crystal, symmetry, case, theory, remark, result
orthorhombic Ir3Ba2, Cmce, -, ML-r2SCAN, -, estimated band gap 0.00 eV
Ag2O(110) [Pn-3m] contacted by Tm(0001) [P6_3/mmc], -, -, ML-r²SCAN+rVV10 with HSE06 band edges, this method failed a lab check; 4f levels left out, electron barrier 0.05 eV
film of OsAs2(010) [Pnnm] on FeAs2(001) [Pnnm], -, -, ML-r²SCAN+rVV10 with HSE06 band edges, -, valence offset (film less substrate) -0.32 eV
InGaN2(100) [Pmc2_1] [wurtzite (11-20)]/SiO2(01-11) [P3_221], -, -, ML-r²SCAN+rVV10, this method failed a lab check, work of separation 1.88 J/m²
amorphous Sn–Te (13 at.% Sn and 87 at.% Te), -, -, ML-r²SCAN+rVV10, a learned potential made the glass, density 5.92 g/cm³
trigonal NiZrMg2, P-3, -, ML-r2SCAN, -, phonon-limited resistivity at 300 K 58 μΩ cm
PaIr3(100) [Pm-3m]/TiGe2(111) [Fddd], -, -, ML-r²SCAN+rVV10, this method failed a lab check, work of separation 4.46 J/m²
tetragonal Al2Cu2Sr, P4/nmm, -, ML-r2SCAN, without LO-TO splitting, highest zone-center phonon frequency 286 cm-1
tetragonal HBiCu2O4, P4/nmm, -, ML-r2SCAN, -, hole mass 1.69 m_e
amorphous Al37Si33La30 oxide, -, -, ML-r2SCAN, a learned potential made the glass, formation energy -3.27 eV/atom
triclinic Ni5V2O12, P1, (1-10) facet, ML-r²SCAN+U, -, surface energy 0.90 J/m2
tetragonal Nb7Ba2O10, I4/mmm, -, ML-r2SCAN, -, estimated band gap 0.00 eV
cubic AlCuLaLi, F-43m, (210) facet, ML-r2SCAN, -, work function 2.86 eV
Ba3Zn2P4, C2/m, (010) surface, ML-r²SCAN+rVV10, -, surface energy 0.86 J/m2
CsZnBr3, Cmc21, -, ML-GW (G0W0@r²SCAN), -, estimated band gap 6.22 eV
monoclinic Al2In2AsP3, C2, (210) facet, ML-r2SCAN, -, surface energy 0.86 J/m2